Estimated by a model fitted to DFT

Within ML-r2SCAN+rVV10, Au(001) on a Ca-terminated CaSnO$_3$(010) substrate (remark: this method failed a lab check: a work of adhesion's change between two substrates) is found to have a work of separation W$_{sep}$ of 0.89 J m-2. Within ML-r2SCAN+rVV10, a trigonal MgI$_2$(0001)/cubic LiI(110) junction is found to have a work of separation W$_{sep}$ of 0.14 J m-2. a cubic BaMoO$_3$(110)/tetragonal TiAl(110) junction was studied in ML-r2SCAN+rVV10, where its work of separation W$_{sep}$ equals 2.3 J m-2. Within ML-r2SCAN+rVV10, Al(001) on a Si-terminated La$_2$SiO$_5$(010) substrate (remark: this method failed a lab check: a work of adhesion's change between two substrates) is found to have a work of separation W$_{sep}$ of 0.95 J m-2. a D8m V$_5$Si$_3$(100)/tetragonal Ti$_2$N(111) junction was studied in ML-r2SCAN+rVV10, where its work of separation W$_{sep}$ equals 4.16 J m-2. an orthorhombic ZrGe$_2$(001)/body-centered cubic Mo(111) junction was studied in ML-r2SCAN+rVV10, where its work of separation W$_{sep}$ equals 3.32 J m-2. Cd(0001) on a ScN(001) substrate was studied in ML-r2SCAN+rVV10 (remark: this method failed its lab check), where its work of separation W$_{sep}$ equals 0.74 J m-2. Within ML-r2SCAN+rVV10, Fm-3m Li2O(111) on P4/nmm NdSF(001) is found to have a work of separation W$_{sep}$ of 0.4 J m-2. Fm-3m Al(110) on Pnma SrY2O4(001) was studied in ML-r2SCAN+rVV10 (remark: this method failed a lab check: work of separation), where its work of separation W$_{sep}$ equals 1.4 J m-2. Within ML-r2SCAN+rVV10, RuAl(110) on a Ta-terminated TaB$_2$(0001) substrate (remark: this method has passed no lab check, and failed one on pairs that react) is found to have a work of separation W$_{sep}$ of 5.27 J m-2. Fm-3m Ca(100) on P63/mmc NiSb(10-11) was studied in ML-r2SCAN+rVV10, where its work of separation W$_{sep}$ equals 2.12 J m-2. a tetragonal Sm$_2$O$_2$Te(103)/rhombohedral Sr$_2$NI(10$\bar{1}$4) junction was studied in ML-r2SCAN+rVV10, where its work of separation W$_{sep}$ equals 0.92 J m-2. Within ML-r2SCAN+rVV10, a monoclinic CuNbO$_3$(110)/cubic YNiBi(100) junction is found to have a work of separation W$_{sep}$ of 1.79 J m-2. Within ML-r2SCAN+rVV10, a hexagonal Ti$_2$InN(0001)/tetragonal Ta$_2$Si(101) junction is found to have a work of separation W$_{sep}$ of 4.25 J m-2. Within ML-r2SCAN+rVV10, an orthorhombic Mo$_2$C(010)/tetragonal Mo$_5$Si$_3$(101) junction is found to have a work of separation W$_{sep}$ of 5.04 J m-2. Fd-3m ZrMo2(111) on I4/mmm TiAl3(101) was studied in ML-r2SCAN+rVV10, where its work of separation W$_{sep}$ equals 4.35 J m-2.